# Output of a DFT surrogate for materials that may not exist (not calculations)

As28Zr3Ta69 amorphous alloy / ML-r2SCAN with HSE06's shift (remark: a learned potential made the glass; this method failed a lab check) / predicted Tauc gap 2.82 eV
amorphous 48.1In2O3–32.6GeO2–19.3WO3 (mol%) / ML-r2SCAN with HSE06's shift (remark: a learned potential made the glass; this method failed a lab check) / predicted Tauc gap 3.25 eV
a-Ta0.48B0.31Si0.21O1.903N0.121 / ML-r2SCAN with HSE06's shift (remark: a learned potential made the glass; this method failed a lab check) / predicted Tauc gap 4.56 eV
amorphous Ge31Te29S28Se12 / ML-r2SCAN with HSE06's shift (remark: a learned potential made the glass; this method failed a lab check) / predicted Tauc gap 1.00 eV
amorphous 78Nb2O5–22B2O3 (mol%) / ML-r2SCAN with HSE06's shift (remark: a learned potential made the glass; this method failed a lab check) / predicted Tauc gap 4.20 eV
amorphous 26.6Al2O3–19.4B2O3–38.7SiO2–15.3K2O (mol%) / ML-r2SCAN with HSE06's shift (remark: a learned potential made the glass; this method failed a lab check) / predicted Tauc gap 6.45 eV
amorphous 68.1Ta2O5–21.8WO3–10.1BaO (mol%) / ML-r2SCAN with HSE06's shift (remark: a learned potential made the glass; this method failed a lab check) / predicted Tauc gap 4.36 eV
amorphous Si71Al29 oxynitride with 58% N / ML-r2SCAN with HSE06's shift (remark: a learned potential made the glass; this method failed a lab check) / predicted Tauc gap 5.03 eV
a-Ge44Sb6Te50 / ML-r2SCAN with HSE06's shift (remark: a learned potential made the glass; this method failed a lab check) / predicted Tauc gap 0.37 eV
amorphous Sb7Te89Se4 / ML-r2SCAN with HSE06's shift (remark: a learned potential made the glass; this method failed a lab check) / predicted Tauc gap 0.46 eV
amorphous Ba46Si36Hf18 oxide / ML-r2SCAN with HSE06's shift (remark: a learned potential made the glass; this method failed a lab check) / predicted Tauc gap 5.73 eV
amorphous 78HfO2–11GeO2–9TeO2–2PbO (mol%) / ML-r2SCAN with HSE06's shift (remark: a learned potential made the glass; this method failed a lab check) / predicted Tauc gap 4.60 eV